Predictions of a model fitted to DFT for materials that may not exist

According to ML-r2SCAN+rVV10, ZnF2(101)/monoclinic MoO2(010) (remark: this method failed a lab check) has a work of separation of 2.00 J/m^2.

According to ML-r2SCAN+rVV10, bcc W(110)/BaZrO3(100) (remark: this method failed a lab check) has a work of separation of 1.82 J/m^2.

At the ML-r2SCAN+rVV10 level, P-6m2 WN(0001) on Fm-3m CdF2(111) (remark: this method failed a lab check) shows a work of separation of 1.77 J/m^2.

At the ML-r2SCAN+rVV10 level, SiTe2(0001)/ThNiSn(110) (remark: this method failed a lab check) shows a work of separation of 1.57 J/m^2.